Output of a DFT surrogate for known or invented materials (not calculations)

ML-r2SCAN+rVV10 run on orthorhombic BaTiO3(010)/fcc Cu(110), lattice match 4 (remark: this method failed a lab check) finished: ideal work of separation (W_sep) = 1.3 J m⁻²
ML-r2SCAN+U run on TaCrBa2O6 in P1 finished: estimated Eg = 2.6 eV
ML-DFT (r2SCAN) run on Bi3Tm in Pm-3m finished: resistivity ρ at 300 K = 38 micro-ohm cm
ML-r2SCAN+rVV10 with HSE06 band edges run on monolayer SnSe on TiSe2 (remark: this method failed a lab check) finished: n-type SBH = 1.5 eV
ML-DFT (r2SCAN) run on W16BiBa7O48 in P31m finished: estimated Eg = 0.6 eV
ML-GW (G0W0 from r2SCAN) run on Bi24Cu7MgO48 in P-1 finished: estimated Eg = 1.0 eV
ML-r2SCAN+rVV10 run on (100) LaSrBa2Sb3 surface in P-1 finished: surface formation energy = 0.6 J m⁻²
ML-DFT (r2SCAN) run on Y3CoGa3Ge2 in P-62m finished: bulk modulus B0 = 90 GPa
ML-DD-RSH-CAM run on In8As7P in F-43m, S_P center (remark: further charges may be stable) finished: trap level Et − Ev (0/+) = 0.5 eV
ML-r2SCAN+rVV10 run on (001) Y2CrO6 surface in P21 finished: ionization energy = 7.0 eV
ML-DFT (r2SCAN) run on Pb in Pd at 700 K finished: segregation free energy at grain boundaries (ΔF_seg) = -0.3 eV
ML-DFT (r2SCAN) run on BZr3As2 in P63/mmc finished: bulk modulus B0 = 136 GPa
ML-r2SCAN+U run on Li2FeHV2O8 in P21 finished: mh* = 9 mₑ
ML-hybrid DFT (HSE06) run on ZrAc2N2Se2 in I4/mmm finished: estimated Eg = 1.5 eV
ML-DFT (r2SCAN) run on a-Si32.3Sr5.7O45.2N16.7 (remark: a learned potential made the glass) finished: formation energy per atom = -2.4 eV per atom
ML-r2SCAN+D3 run on amorphous germanium-silicon-selenium-sulfur (13 at.% Ge, 6 at.% Si, 73 at.% Se and 8 at.% S) (remark: a learned potential made the glass) finished: formation energy per atom = -0.1 eV per atom